a (100)-oriented orthorhombic ordered Mg<sub>2</sub>Zn<sub>0.75</sub>Cd<sub>0.25</sub>TeO<sub>2</sub> surface (Pmmn, no. 59) was studied in ML-r2SCAN+rVV10, where its predicted electronic band gap of the surface equals 0.86 eV. Within ML-r2SCAN+rVV10, a (12-1)-oriented monoclinic TbAs<sub>2</sub> surface (P2<sub>1</sub>/c, no. 14) (remark: 4f levels left out) is found to have a predicted electronic band gap of the surface of 0.06 eV. Within ML-DFT (r2SCAN), a (031)-oriented orthorhombic SrMg<sub>2</sub>Ti<sub>2</sub>O<sub>7</sub> surface (Imm2, no. 44) is found to have a predicted electronic band gap of the surface of 2.27 eV. a (0001)-oriented trigonal GeI<sub>2</sub> surface (P-3m1, no. 164) was studied in ML-r2SCAN+rVV10, where its predicted electronic band gap of the surface equals 2.15 eV. The (10-1) surface of K2PdO3 (C2/m) was studied in ML-DFT (r2SCAN), where its predicted electronic band gap of the surface equals 0.73 eV. a (111)-oriented tetragonal ordered Mg<sub>0.75</sub>Zn<sub>0.25</sub>O surface (P4/mmm, no. 123) was studied in ML-DFT (r2SCAN), where its predicted electronic band gap of the surface equals 2.59 eV. Within ML-r2SCAN+rVV10, the (11-20) surface of TaNb3S6 (P6322) is found to have a predicted electronic band gap of the surface of 0.00 eV. Within ML-DFT (r2SCAN), a (10-10)-oriented trigonal GaAsO<sub>4</sub> surface (P3<sub>1</sub>21, no. 152) is found to have a predicted electronic band gap of the surface of 3.26 eV.